Values estimated by a neural network (not simulated directly)

V2ScOs in Fm-3m
functional: ML-DFT (r2SCAN)
modulus of elasticity: 176 GPa